Estimates, from a fitted model

Columns: ML-estimated Debye temperature [K]; ML-estimated elastic modulus E [GPa]
ScSbS4: 260 48.9
Fe2.92Ge0.867Si0.153Te2: 214 63
Cu2Mo (#139): 385 204
Zn3Si2Se6: 222 51
Zr0.01Ni0.99: 461 214
Rb0.85Na0.15 (#229): 64.4 2.29
Y0.98Sm0.02V6Sn6 (#191): 406 191
Be3Tb2Ge6O18 (#192): 499 154